Approximate values: calculated results with some random noise added.

The table lists the approximate dielectric-dependent hybrid + SOC valence band step from PbHfO3 to SrZr0.75Ti0.25O3 for SrTi0.25Zr0.75O3/PbHfO3, pseudomorphic on LaInO3(001) as -0.87 eV.
Note that the approximate HSE (0/2+) defect level above the top of the valence band for Hf on La's site next to Zr on La's site in hexagonal La2O3 (P-3m1) is 4.85 eV.
The interface segregation energy E_seg with respect to bulk Ge that approximate HSE assigns to the Ge/Si(001) heterostructure with an interfacial Ge or Si atom replaced by Se (1.69×10¹⁴ atoms/cm²) is about -0.09 eV.
Turning to O as an interstitial at the interface of Si0.5Ge0.5 on Si(111) (1.95×10¹⁴ per cm²) (remark: the alloy is an ordered stand-in), the approximate r²SCAN segregation energy from bulk Si0.5Ge0.5 amounts to about -0.03 eV.
The entry for the a-Ti0.33(Si,Ge)0.67/Si0.5Ge0.5 junction with Si replaced by B at site 10 of the amorphous layer (neighbors: 6 Ti + 3 Si, sample 2) records the approximate r2SCAN (VASP, relaxed, force limit: 0.01) E_seg (bulk → site) as -0.3 eV.
Note that the approximate HSE metastable (-/0) defect level above the top of the valence band for Li on Zn's site next to Li on Zn's site in zinc-blende ZnSe (F-43m) is 0.34 eV.
For N on O's site next to a vacancy of O in HfO2 (Pca21) (remark: a level of N_O–v_O may be missing), we find the approximate PBE0 (-/0) defect level above the top of the valence band to be about 4.75 eV.
Modelling Sn in place of Ge or Si at the interface of Si0.5Ge0.5 on Si(001) (1.69×10¹⁴ per cm²) (remark: the alloy is an ordered stand-in) with approximate r²SCAN, one finds that the E(Si site, 3rd atomic layer of Si) − E(main interface site) is about -0.01 eV.
With the approximate HSE functional, the (-/0) defect level below the bottom of the conduction band for the N–H complex (N_P–H_i) in GaP (gallium phosphide) works out to about 0.6 eV.
Approximate HSE06 + SOC | Al0.6875In0.3125N/GaN, pseudomorphic on GaN(10−10) | conduction band step from In0.3125Al0.6875N to GaN | about 0.02 eV
For the B-on-Si defect in atomic layer 3 (site 1, next to 4 Si atoms) of the Si/amorphous Ti0.50Si0.50 junction, sample 14, the approximate r2SCAN (VASP, relaxed) E_seg (bulk → site) is -0.3 eV.
